Machine-learning estimates, not calculations

crystal  space group  case  functional  migration barrier [eV]
SiC  F-43m  Ta migration by the vacancy mechanism, 3C, on Si's site, paired with a vacancy of Si, charge +3  surrogate HSE06  5.05